{"formula": "Mg2SeTe", "sg": "R-3m, no. 166", "xc": "ML-r2SCAN meta-GGA", "electron effective mass [m_e]": 0.28}
{"formula": "NbSn2 on 6H-SiC(000-1)", "xc": "ML-r2SCAN meta-GGA", "interface energy [J/m²]": 1.75}
{"formula": "GaN/Be0.9Er0.1O1.05 interface", "xc": "ML-r2SCAN with hybrid band edges", "remark": "a learned potential made the glass; this method failed a lab check; 4f levels left out", "electron barrier [eV]": 2.75}
{"formula": "TaGe2 on Ge(001)", "xc": "ML-r2SCAN with HSE06 band edges", "remark": "this method failed a lab check", "electron barrier [eV]": 0.62}
{"formula": "sodium copper vanadium oxide (NaCu4V3O12)", "sg": "I-42d, no. 122", "xc": "ML-r2SCAN meta-GGA", "shear modulus [GPa]": 40.3}
{"formula": "strontium titanium nitride (Sr4TiN4)", "sg": "P-1, no. 2", "xc": "ML-r2SCAN meta-GGA", "hole mass [m_e]": 2.13}
{"formula": "Al0.5625Ga0.4375Sb/In0.4375Al0.5625As0.4375Sb0.5625 on GaSb(001)", "xc": "ML-HSE06 + spin-orbit coupling", "remark": "this method failed a lab check", "hole barrier from the first layer into the second [eV]": 0.23}
{"formula": "magnesium tungsten indium nitride (MgW3InN4)", "sg": "R3m, no. 160", "xc": "ML-r2SCAN meta-GGA", "shear modulus [GPa]": 132}
{"formula": "TaV2/4H-SiC(000-1) contact", "xc": "ML-r2SCAN with HSE06 band edges", "remark": "this method failed a lab check", "electron barrier [eV]": 1.34}
{"formula": "barium gallium nitride (Ba3GaN3)", "sg": "Cmcm, no. 63", "case": "300 K", "xc": "ML-r2SCAN meta-GGA", "isotopically pure lattice thermal conductivity [W/(m K)]": 1.61}
{"formula": "C16H4N4Br4", "sg": "P-1, no. 2", "xc": "ML-r2SCAN+rVV10", "electron effective mass [m_e]": 2.9}
{"formula": "Ba2La3Rh6 intermetallic", "sg": "P-6m2, no. 187", "xc": "ML-r2SCAN meta-GGA", "estimated band gap [eV]": 0.00}